Estimated by a model fitted to DFT

1. cubic GaAs, O_As-Co_i complex: estimated HSE06 (remark: shallow levels aren't counted) location of ε(+2/0) above the valence band edge 0.44 eV
2. monoclinic ZrO2, O interstitial beside a Ca atom occupying a Zr site: surrogate HSE06 (remark: shallow levels aren't counted) ε(0/-2) referenced to the valence band edge 1.7 eV
3. cubic BAs [F-43m], carbon atom occupying an arsenic site next to chlorine in place of one arsenic atom: estimated HSE06 (remark: shallow levels aren't counted) thermodynamic 0/-1 level above the valence band 1.63 eV
4. zinc-blende CdTe [F-43m], nearest-neighbor pair of a hydrogen interstitial and molybdenum substituting for cadmium: ML-predicted HSE06 (remark: shallow levels aren't counted) energy of the +1/-1 transition above the valence band top 1.33 eV
5. α-quartz SiO2, single Ag atom replacing Si immediately neighbouring an extra F atom between lattice sites: estimated HSE06 (remark: shallow levels aren't counted) thermodynamic 0/-1 level above the valence band 1.89 eV
6. InGaZnO4 [P2/m], nearest-neighbor pair of the O vacancy and B in place of one In atom, an ordered alloy: ML-estimated HSE06 (remark: shallow levels aren't counted) transition level above valence band (+2/0) 2.89 eV
7. wurtzite GaN [P63mc], Ni interstitial adjacent to Mo on the Ga sublattice: estimated HSE06 (remark: shallow levels aren't counted) +3/+2 thermodynamic level (from VBM) 0.91 eV
8. diamond, C at an interstitial site next to a single H atom replacing C: estimated HSE06 (remark: shallow levels aren't counted) location of ε(+1/0) above the valence band edge 1.29 eV
9. Si-I, Sb occupying one Si site and an interstitial Fe atom on neighbouring sites: ML-estimated HSE06 (remark: shallow levels aren't counted) +2/+1 charge-state transition energy above the VBM 0.34 eV
10. corundum (Al2O3), Cu_Al-Be_i complex: ML-HSE06 (remark: shallow levels aren't counted) +1/0 level relative to the VBM 2.67 eV
11. HfZrO4 [Pc], Fe_Hf substitution next to interstitial fluorine, an ordered alloy: ML-predicted HSE06 (remark: shallow levels aren't counted) position of the -1/-2 level above the VBM 1.64 eV
12. hafnon, HfSiO4, Nb on the Si sublattice immediately neighbouring the Ba_Hf substitutional defect: ML-HSE06 (remark: shallow levels aren't counted) energy of the +1/-1 transition above the valence band top 1.26 eV
13. β-Si3N4, Ta on Si's site next to Ti on Si's site: estimated HSE06 (remark: shallow levels aren't counted) thermodynamic charge transition level (-1/-2) from the valence band 5.02 eV
14. 4H-SiC, substitutional Ge on the Si sublattice beside an Au_Si substitution: ML-estimated HSE06 (remark: shallow levels aren't counted) thermodynamic charge transition level (-1/-2) from the valence band 1.92 eV
15. monoclinic HfO2 [P21/c], Ba_Hf substitution paired with interstitial C: ML-predicted HSE06 (remark: shallow levels aren't counted) -1/-2 thermodynamic level (from VBM) 3.51 eV
16. wurtzite AlN, nearest-neighbor pair of a C_i interstitial and a Ga_Al substitution: surrogate HSE06 (remark: shallow levels aren't counted) transition level above valence band (0/-1) 3.63 eV
17. alpha-SnO, 1NN complex of the Te_O substitutional defect with Fe on the Sn sublattice: ML-estimated HSE06 (remark: shallow levels aren't counted) +1/0 ionization level above the VBM 0.34 eV
18. wurtzite ZnO, nearest-neighbor pair of Te substituting for O and a N atom occupying an O site: estimated HSE06 (remark: shallow levels aren't counted) location of ε(+2/+1) above the valence band edge 0.48 eV
19. β-Ga2O3 [C2/m], Se replacing an O atom beside a Cl atom occupying an O site: ML-estimated HSE06 (remark: shallow levels aren't counted) +5/+3 level relative to the VBM 0.47 eV
20. c-In2O3, Zn on In's site next to interstitial Fe: ML-predicted HSE06 (remark: shallow levels aren't counted) transition level above valence band (+2/+1) 1.37 eV
21. BN [F-43m], F at a site normally held by N directly beside one Mg atom in place of a host B atom: ML-estimated HSE06 (remark: shallow levels aren't counted) 0/-1 level, VBM-referenced 4.52 eV
22. zinc-blende GaP, O-on-P substitution adjacent to the O_i defect: ML-HSE06 (remark: shallow levels aren't counted) thermodynamic +1/-1 level above the valence band 1.39 eV
23. zircon, ZrSiO4, Sn at a Si site paired with Zr on the O site: ML-HSE06 (remark: shallow levels aren't counted) +4/+2 level relative to the VBM 2.96 eV
24. hexagonal La2O3, Lu on La's site next to W on La's site: ML-predicted HSE06 (remark: shallow levels aren't counted) transition level above valence band (-1/-2) 4.69 eV